Estimated by a model fitted to DFT

## Ba₂PCl(10-14)/NaScO₂(10-14) interface
ML-r2SCAN+rVV10 results
separation work: 0.5 J/m2

## P4/mmm MnPt(001) on P63mc MoN(10-10)
ML-r2SCAN+rVV10 results
separation work: 3.8 J/m2

## Ni₂Si(001)/AlN(11-20) interface
ML-r2SCAN+rVV10 results
remark: this method failed a lab check: work of separation
separation work: 2.2 J/m2

## SnF₃(111)/SrZn₂As₂(0001) interface
ML-r2SCAN+rVV10 results
separation work: 0.5 J/m2

## Fm-3m YH2(111) on P42/mnm IrO2(100)
ML-r2SCAN+rVV10 results
separation work: 4.3 J/m2

## Cu₃VSe₄(100)/NaH(100) interface
ML-r2SCAN+rVV10 results
separation work: 0.8 J/m2

## PdGa(100)/Nb₅Se₄(110) interface
ML-r2SCAN+rVV10 results
separation work: 1.4 J/m2

## ZrB₂(11-20)/MgCu₂(100) interface
ML-r2SCAN+rVV10 results
separation work: 3.2 J/m2